Machine-learning estimates for materials that may not exist (not simulated directly)

Q: What does ML-r²SCAN, quasi-harmonic to first order give for monoclinic ScTi₂Al₂InO₁₀ in C2/c?
A: The mean linear thermal expansion coefficient at 300 K from r2SCAN is 5.0 ×10⁻⁶ K⁻¹.

Q: What does ML-DFT (r2SCAN) give for SiO₂/HfO₂ (amorphous, oxide dipole layer with Bi/V = 50/50) (remark: a learned potential made the glass; this method failed a lab check; the HfO2 is largely crystalline)?
A: The threshold voltage shift is -0.458 V.

Task: estimate the ML-r²SCAN+rVV10 result for triclinic C₃H₃N₃Se₃ in P1̄.
Answer: effective mass of a hole (m*_h) 1.75 m_0

Q: What does ML-r²SCAN+rVV10 with HSE06 band edges give for the C2/m tantalum diantimonide (101̄)/Fm3̄m sodium chloride (100) contact (remark: this method failed a lab check)?
A: The barrier height Φ_Bn is 3.89 eV.

Q: What does ML-DFT (r2SCAN) give for a neutral Pm-site vacancy (VPm) in tetragonal Ca₄Ce₁₄Pm₇AlNi₇ in I4mm (Pm-rich conditions)?
A: The ΔE_f is 1.59 eV.

Q: What does ML-r²SCAN+rVV10 give for the rhombohedral CsAuBr₂(0001) surface in R3̄m (from the bulk band edges)?
A: The valence band maximum below the vacuum level is 6.01 eV.

Q: What does ML-RPBE give for the trigonal Ti₂₈S₁₂Si₂C₂₁(0001) surface in P3̄?
A: The RPBE ΔE_ads(*O) is -0.24 eV.

Task: estimate the ML model of a dielectric-dependent hybrid with spin–orbit coupling result for the β-Ga₁.₇₅In₀.₂₅O₃/β-Al₁.₂₅In₀.₅Ga₀.₂₅O₃ interface (substrate: β-Al₀.₂₅In₀.₂₅Ga₁.₅O₃(001)) (remark: this method failed a lab check).
Answer: barrier height for holes going from β-In₀.₂₅Ga₁.₇₅O₃ to β-Al₁.₂₅In₀.₅Ga₀.₂₅O₃ 0.16 eV

Q: What does ML-r²SCAN+rVV10 with HSE06 band edges give for R3̄c praseodymium aluminate (011̄2) with a Pm3̄m potassium magnesium fluoride (100) overlayer (remark: 4f levels left out)?
A: The barrier height for holes going from KMgF₃ to PrAlO₃ is -4.01 eV.

Q: What does ML-DFT (r2SCAN) give for trigonal Sc₂Cu₆Zn in P3̄m1?
A: The K_0 is 119 GPa.

Task: estimate the ML-DFT (r2SCAN) result for dilute-limit W incorporation in copper (Cu).
Answer: solution energy relative to the elemental solute 2.58 eV

Q: What does ML-r²SCAN+rVV10 give for dilute-limit Ge incorporation in bismuth-II?
A: The solution energy relative to the elemental solute is 0.54 eV.